Estimates from a network trained on simulations for real and hypothetical materials (not first-principles results)

Task: estimate the ML-DFT-r2SCAN result for Pd2IrLa8 [P-3].
Answer: heat of formation -0.47 eV atom⁻¹